Calculated results with some random noise added

monoclinic ZrO2, Al-on-Zr substitution in the first coordination shell of Ca occupying one Zr site
functional: approximate HSE06
remark: the host may rearrange around Al_Zr–Ca_Zr(-1)
transition level above valence band (-1/-3): 1.63 eV

wurtzite AlN (P63mc), Ge at a site normally held by Al in the first coordination shell of the N_i defect
functional: approximate HSE06
remark: the host may rearrange around Ge_Al–N_i(-4); Ge_Al–N_i(-4) may not be converged
transition level above valence band (-2/-4): 5.15 eV

α-Al2O3, Ge_Al-La_Al complex
functional: approximate HSE06
thermodynamic charge transition level (+2/+1) from the valence band: 0.6 eV

beta-Ga2O3 (C2/m), Be on Ga's site next to F on O's site
functional: approximate HSE06
thermodynamic charge transition level (+1/0) from the valence band: 0.54 eV

β-Si3N4, C_N-O_i complex
functional: approximate HSE06
ε(+2/+1) referenced to the valence band edge: 0.38 eV

zinc-blende GaAs, Ga on As's site next to S on As's site
functional: approximate HSE06
position of the +1/0 level above the VBM: 0.01 eV

wurtzite GaN (P63mc), P_N-V_Ga pair
functional: approximate HSE06
remark: P_N–v_Ga can rearrange into a lower defect
transition level for -1/-2 relative to the VBM: 2.37 eV

fluorite CaF2, Na_Ca substitutional defect and substitutional Na on the Ca site side by side
functional: approximate HSE06
+1/0 thermodynamic level (from VBM): 1.03 eV

diamond cubic Si (Fd-3m), interstitial C next to interstitial F
functional: approximate HSE06
(0/-1) level measured from the valence band maximum: 0.42 eV